Estimates for ideal, clean interfaces

cubic niobium carbide (100)/cubic Mo<sub>3</sub>Ga(100) interface by ML-predicted r2SCAN+rVV10 => work of separation 2.93 J/m²
6H silicon carbide (10-10)/orthorhombic osmium diphosphide (010) interface by ML-predicted r2SCAN+rVV10 => work of separation 4.58 J/m²
hexagonal titanium(0001)/cubic Nb<sub>3</sub>Te(110) interface by ML-predicted r2SCAN+rVV10 => work of separation 4.7 J/m²
cubic polonium(100)/hexagonal boron nitride (0001) interface by ML-predicted r2SCAN+rVV10 (remark: this method failed a lab check: work of separation) => work of separation 0.42 J/m²
tetragonal tantalum phosphide (103)/hexagonal cadmium(10-11) interface by ML-predicted r2SCAN+rVV10 => work of separation 1.4 J/m²
tetragonal pentamolybdenum trisilicide (110)/tetragonal pentatantalum trisilicide (110) interface by ML-predicted r2SCAN+rVV10 => work of separation 5.87 J/m²
rhombohedral diyttrium carbide (0001)/hexagonal zinc(0001) interface by ML-predicted r2SCAN+rVV10 => work of separation 2.21 J/m²
β-silicon nitride-type silicon nitride (10−10)–calcium(001) interface by ML-predicted r2SCAN+rVV10 (remark: this method failed its lab check) => work of separation 2.04 J/m²
Pm-3m TmAu(110) on P21/m Ta2Se3(10-1) by ML-predicted r2SCAN+rVV10 => work of separation 1.7 J/m²
orthorhombic Y<sub>4</sub>C<sub>5</sub>(010)/hexagonal magnesium telluride (10-10) interface by ML-predicted r2SCAN+rVV10 (remark: this method failed a lab check: work of separation) => work of separation 1.06 J/m²
trigonal Sb<sub>2</sub>Te(0001)/cubic AuZn(110) interface by ML-predicted r2SCAN+rVV10 => work of separation 0.81 J/m²
orthorhombic cesium sulfide (100)/orthorhombic magnesium dititanate (110) interface by ML-predicted r2SCAN+rVV10 => work of separation 0.46 J/m²
tetragonal barium hydride iodide (001)/trigonal BaMg<sub>2</sub>Bi<sub>2</sub>(10-11) interface by ML-predicted r2SCAN+rVV10 => work of separation 0.26 J/m²
trigonal nickel ditelluride (0001)/hexagonal Ru<sub>7</sub>B<sub>3</sub>(0001) interface by ML-predicted r2SCAN+rVV10 => work of separation 2.9 J/m²
hexagonal ruthenium(10-11)/hexagonal aluminum nitride (10-10) interface by ML-predicted r2SCAN+rVV10 (remark: this method failed a lab check: work of separation) => work of separation 2.83 J/m²
cubic beryllium selenide (110)/cubic lead telluride (110) interface by ML-predicted r2SCAN+rVV10 => work of separation 0.34 J/m²
P3121 BaZnO2(10-10) on Fm-3m BaF2(110) by ML-predicted r2SCAN+rVV10 => work of separation 1.01 J/m²
graphite-type carbon(0001)–cobalt(0001) interface by ML-predicted r2SCAN+rVV10 (remark: this method failed its lab check) => work of separation 0.3 J/m²
Fm-3m NaBr(110) on Fd-3m MgAl2O4(110) by ML-predicted r2SCAN+rVV10 => work of separation 0.73 J/m²
cubic ZrRu(110)/cubic YRh<sub>2</sub>(110) interface by ML-predicted r2SCAN+rVV10 => work of separation 3.85 J/m²
P4/mmm MnPd(110) on P-3m1 Hf2N2S(01-11) by ML-predicted r2SCAN+rVV10 (remark: this method failed a lab check: work of separation) => work of separation 1.59 J/m²
Pm-3m YPd3(110) on Fm-3m Co2FeAl(110) by ML-predicted r2SCAN+rVV10 => work of separation 3.8 J/m²
cubic calcium pyroniobate (110)/cubic lithium chloride (100) interface by ML-predicted r2SCAN+rVV10 => work of separation 0.54 J/m²
hexagonal technetium(0001)/monoclinic calcium orthovanadate (100) interface by ML-predicted r2SCAN+rVV10 (remark: this method failed a lab check: work of separation) => work of separation 1.18 J/m²